Estimates for ideal, clean interfaces

Fd-3m Ca2Ta2O7(110) on Fd-3m MgSc2S4(110); estimated r2SCAN+rVV10; work of separation W_sep: 0.77 J/m²
WC(10-10) (P-6m2)/V3B2(100) (P4/mbm); estimated r2SCAN+rVV10; work of separation W_sep: 6.19 J/m²
LaNi2(111) (Fd-3m)/GeO2(101) (P4_2/mnm); estimated r2SCAN+rVV10 (remark: this method failed a lab check: work of separation); work of separation W_sep: 2.74 J/m²
Mo(100) (Im-3m)/MgF2(110) (P4_2/mnm); estimated r2SCAN+rVV10 (remark: this method failed a lab check: work of separation); work of separation W_sep: 0.9 J/m²
V3S(100) (I-42m)/GaN(100) (F-43m); estimated r2SCAN+rVV10 (remark: this method failed a lab check: work of separation); work of separation W_sep: 4.73 J/m²
Pm-3m SrTiO3(110) on I41/a BaMoO4(001); estimated r2SCAN+rVV10; work of separation W_sep: 0.88 J/m²
P42/n Hf3Ge(100) on P4/nmm WO3(001); estimated r2SCAN+rVV10 (remark: this method failed a lab check: work of separation); work of separation W_sep: 3.87 J/m²
Al(100) (Fm-3m)/ZnCN2(100) (I-42d); estimated r2SCAN+rVV10 (remark: this method failed a lab check: work of separation); work of separation W_sep: 0.52 J/m²
W(110) (Im-3m)/Ti3InN(111) (Pm-3m); estimated r2SCAN+rVV10; work of separation W_sep: 5.16 J/m²
Rh(111)/calcite-type MgCO3(10−14) stack; estimated r2SCAN+rVV10 (remark: this method failed a lab check: a work of adhesion's change between two substrates); work of separation W_sep: 0.64 J/m²
AlF3(01-12) (R-3c)/SiO2(001) (I-42d); estimated r2SCAN+rVV10; work of separation W_sep: 2.73 J/m²
P21/m TaSe3(10-2) on Fm-3m Au(110); estimated r2SCAN+rVV10; work of separation W_sep: 0.93 J/m²